The (11̄0) face of CaBi₆O₄(NbO₄)₄ (#2) (from the bulk band edges) was studied in ML-HSE, where its ionization energy equals 7.01 eV.

Within ML-r²SCAN, the (010) face of GaInP₂ (gallium indium phosphide) (#26) (from the bulk band edges) is found to have an ionization energy of 5.28 eV.

Within ML-HSE, the (110) face of LiBaN (lithium barium nitride) (#131) (from the bulk band edges) is found to have an ionization energy of 2.48 eV.

The (101) face of SrMg₂Sb₂ (strontium magnesium antimonide) (#139) (from the bulk band edges) was studied in ML-r²SCAN+rVV10, where its ionization energy equals 3.82 eV.

Within ML-HSE, the (101) face of CdIn₂GeAs₄ (#121) (from the bulk band edges) is found to have an ionization energy of 4.99 eV.

The (100) surface of NiTe2O5 (Pbcn) (from the bulk band edges) was studied in ML-HSE, where its ionization energy equals 6.22 eV.

The (010) face of RbK₃Sb₂O₅ (#8) (from the bulk band edges) was studied in ML-r²SCAN, where its ionization energy equals 3.81 eV.

Within ML-HSE, the (001) surface of Sr2YAlO5 (P21/c) (from the bulk band edges) is found to have an ionization energy of 6.18 eV.

Within ML-r²SCAN+U, the (010) face of Li₄Ni₃Mn₃O₁₂ (lithium nickel manganese oxide) (#2) (from the bulk band edges) is found to have an ionization energy of 5.48 eV.

Within ML-r²SCAN+rVV10, the (110) face of NbTe₃I (#15) (from the bulk band edges) is found to have an ionization energy of 4.92 eV.

Within ML-r²SCAN+rVV10, the (100) face of Sr₃Sb₄ (strontium antimonide) (#43) (from the bulk band edges) is found to have an ionization energy of 4.01 eV.

Within ML-HSE, the (110) face of AgGa₂AsS₂ (#119) (from the bulk band edges) is found to have an ionization energy of 5.81 eV.

Within ML-HSE, the (100) face of Ag₂CdSnS₄ (silver cadmium tin sulfide) (#33) (from the bulk band edges) is found to have an ionization energy of 6.47 eV.

Within ML-HSE, the (100) face of CaGa₄O₇ (calcium gallium oxide) (#15) (from the bulk band edges) is found to have an ionization energy of 7.72 eV.

The (001) surface of YSbO3 (Pnma) (from the bulk band edges) was studied in ML-r²SCAN, where its ionization energy equals 5.08 eV.

The (010) face of Ba₇HfBi₂Te₆O₆ (#4) (from the bulk band edges) was studied in ML-HSE, where its ionization energy equals 4.47 eV.

The (011) face of SrLaMnFeO₆ (#2) (from the bulk band edges) was studied in ML-HSE, where its ionization energy equals 5.38 eV.

The (101) face of SrMg₂O₃ (strontium magnesium oxide) (#71) (from the bulk band edges) was studied in ML-HSE, where its ionization energy equals 4.19 eV.

Within ML-r²SCAN, the (001) surface of Cu2CdGeO4 (C2/c) (from the bulk band edges) is found to have an ionization energy of 4.78 eV.

Within ML-r²SCAN, the (011) face of Cu₂ZrF₈ (copper zirconium fluoride) (#23) (from the bulk band edges) is found to have an ionization energy of 8.84 eV.

Within ML-r²SCAN, the (010) face of PInO₃ (#33) (from the bulk band edges) is found to have an ionization energy of 5.99 eV.

Within ML-r²SCAN, the (111̄) face of Tb₃SiSbO₉ (#14) (from the bulk band edges) (remark: 4f levels left out) is found to have an ionization energy of 6.96 eV.

Within ML-r²SCAN+rVV10, the (201) surface of CaZn4S5 (P213) (from the bulk band edges) is found to have an ionization energy of 6.02 eV.

Within ML-r²SCAN, the (112) face of MgCuO₂ (magnesium copper oxide) (#123) (from the bulk band edges) is found to have an ionization energy of 4.83 eV.